## amorphous Si36Er31Al21Sc12 oxide
ML-HSE06 hybrid DFT results
remark: a learned potential made the glass
predicted bandgap energy with band tails included: 5.60 eV

## germanium(110) with a B13C2(01-12) overlayer
ML-r²SCAN+rVV10 results
remark: this method failed a lab check
ideal work of separation: 2.80 J m-2

## amorphous Sb50Ge16Se34
ML-r²SCAN+rVV10 results
remark: a learned potential made the glass
elastic modulus: 28.1 GPa

## amorphous Ta63Ni24La13 (at.%)
ML-r2SCAN meta-GGA results
remark: a learned potential made the glass
ΔE_form: 0.09 eV atom⁻¹